Formula	Symmetry	Case	Method	Remark	Result
YGe/Ga2AsSb (001) metal-semiconductor junction	-	-	ML-r²SCAN with HSE06 band edges	this method failed a lab check	n-SBH -0.11 eV
amorphous La0.51Mg0.49O0.41N0.56	-	-	ML-r²SCAN+rVV10	a learned potential made the glass	formation energy -1.95 eV per atom
In7GaAs8	F-43m, cubic	Ti substitutional on Ga, Δμ at the growth limit of lowest defect ΔH_f	ML-r²SCAN+rVV10 with HSE06 band edges	further charges may be stable	formation energy for E_F in the middle of the band gap 0.93 eV
Ag (001)/scheelite-structured SrMoO4 (001)	-	-	ML-r²SCAN+rVV10 with HSE06 band edges	-	n-SBH 0.81 eV
ThAuGa2 (131)	Cmcm, orthorhombic	-	ML-RPBE	-	energy of nitrogen adsorption with the revised Perdew–Burke–Ernzerhof (RPBE) functional -1.11 eV
Ag2HgSnTe3S	Cm	Sm on Te's site	ML-HSE06	further charges may be stable; 4f levels left out	ε(+1/0) − E_v 0.47 eV
AgAsTeO6	P-31c, trigonal	Sn substitutional on As	ML-HSE06	further charges may be stable	ε(+1/0) − E_v 0.01 eV
GaSb/In0.25Al0.6875Ga0.0625As heterojunction (substrate: GaSb(001))	-	-	ML-HSE06 + spin-orbit coupling	this method failed a lab check	E_c(In0.25Al0.6875Ga0.0625As) - E_c(GaSb) -0.11 eV
GaHgI	P4/nmm, tetragonal	-	ML-HSE06	-	estimated electronic band gap 0.05 eV
Ga7BN8	Cm, monoclinic	Ge substitutional on B	ML-HSE06	further charges may be stable	ε(+1/0) − E_v 3.31 eV
HfAl6Cu4Ag2	R3m	-	ML-r2SCAN	-	intrinsic resistivity at 300 K 14.3 micro-ohm cm
KLiMgO2	C2/m, monoclinic	-	ML-r2SCAN	-	electron effective mass 0.46 m₀